- Fe4P2Zr (No. 136), (100)-oriented surface: ML-DFT (r2SCAN) work function Φ 4.12 eV
- Si/InGaP (68.75% In), coherently strained to (001)-oriented Si0.25Ge0.75: ML-HSE06 + spin-orbit coupling (remark: this method failed a lab check) valence band offset of Si with respect to In0.6875Ga0.3125P 0.15 eV
- α-In2Se3 monolayer (octahedral In down) in contact with NbC(100): ML-r²SCAN+rVV10 with HSE06 band edges (remark: this method failed a lab check) electron injection barrier -0.53 eV
- manganese uranate (No. 60), neutral missing O atom, O-rich growth conditions: ML-DFT (r2SCAN) ΔEf 4.31 eV